Neural-network predictions for known or invented materials

Compound, Symmetry, Theory, Average electron effective mass [m_e]
NiSi₆₄, P-43m, ML-r²SCAN, 0.38
CsTa(PO4)2, P1, ML-r²SCAN, 2.65